Machine-learning estimates, not calculations

When the Ag_{Ga}–Be_{Ga} complex in hexagonal gallium nitride is calculated with ML-estimated hybrid DFT (HSE06) (remark: shallow levels aren't counted), the E(+/0) - E_VBM is 0.2 eV.
When Sn migration by the interstitial mechanism in Al2O3 in R-3c (corundum, charge +2) is calculated with surrogate DFT (r2SCAN), the migration barrier is 2.6 eV.
We ran ML-predicted hybrid DFT (HSE06) on the Hf_{Zr}–Zn_{Zr} complex in m-zirconium dioxide and found that its pair binding energy for (Hf_{Zr}-Zn_{Zr})⁺ formed from Hf_{Zr}⁰ + Zn_{Zr}⁺ (> 0 is attractive) is 0.04 eV.
We ran estimated hybrid DFT (HSE06) on Al on Ge's site next to Te on O's site in alpha-quartz GeO2 in P3121 and found that its pair binding energy for Fermi level in the middle of the gap (> 0 is attractive) is 0.62 eV.